Output of a DFT surrogate for real and hypothetical materials.

[ML-r2SCAN+rVV10] BeSe (F-43m, cubic): electron effective mass = 0.36 m_e
[ML-r2SCAN meta-GGA] TmRhTe (F-43m): electron effective mass = 0.104 m_e
[ML-r2SCAN+rVV10] LiBeCuBr4 (P21/m, monoclinic): electron effective mass = 0.37 m_e
[ML-r2SCAN+rVV10] C37H28O4 (I-4, tetragonal): electron effective mass = 8.8 m_e
[ML-r2SCAN meta-GGA] Be3(PO4)2 (C2/c, monoclinic): electron effective mass = 0.56 m_e
[ML-r2SCAN+rVV10] K2Hg(CN)4 (Fd-3m, cubic): electron effective mass = 2.9 m_e
[ML-r2SCAN+U+rVV10] BaMnCl4 (Pc, monoclinic): electron effective mass = 3.7 m_e
[ML-r2SCAN meta-GGA] BaAg2SnS4 (I222): electron effective mass = 0.29 m_e
[ML-r2SCAN+U+rVV10] MnH2Br2 (C2/m, monoclinic): electron effective mass = 1.54 m_e
[ML-r2SCAN+rVV10] (H3O)CdCl3 (Pnma): electron effective mass = 0.43 m_e
[ML-r2SCAN meta-GGA] Ca4Al6O12Te (I-43m): electron effective mass = 0.41 m_e
[ML-r2SCAN+U] Li4Mn3Sn2O9 (P21212, orthorhombic): electron effective mass = 0.41 m_e
[ML-r2SCAN meta-GGA] Ir2Sn3S3 (R-3, rhombohedral): electron effective mass = 0.98 m_e
[ML-r2SCAN+U] V2MoO5 (Cmcm, orthorhombic): electron effective mass = 3.8 m_e
[ML-r2SCAN+rVV10] KCeSeS (R3m): electron effective mass = 14.0 m_e
[ML-r2SCAN+rVV10] Tl2SrCaBr6 (R3m, rhombohedral): electron effective mass = 0.80 m_e
[ML-r2SCAN+rVV10] Cs8Rb12Ni5Sb10 (R-3m, rhombohedral): electron effective mass = 2.53 m_e
[ML-r2SCAN+rVV10] C12H19N3O3 (P21, monoclinic): electron effective mass = 8.3 m_e
[ML-r2SCAN meta-GGA] Na6MgO4 (P42/nmc): electron effective mass = 0.42 m_e
[ML-r2SCAN+rVV10] Si6H15RuO8 (P1, triclinic): electron effective mass = 18.2 m_e
[ML-r2SCAN+rVV10] Rb3K2LiBr6 (P21, monoclinic): electron effective mass = 0.41 m_e
[ML-r2SCAN meta-GGA] SrHf(ScO3)2 (I41/a, tetragonal): electron effective mass = 2.11 m_e
[ML-r2SCAN+U] Sr3TiW2O9 (C2, monoclinic): electron effective mass = 1.27 m_e
[ML-r2SCAN+U] Mg14FrFeO16 (Pmmm, orthorhombic): electron effective mass = 19.2 m_e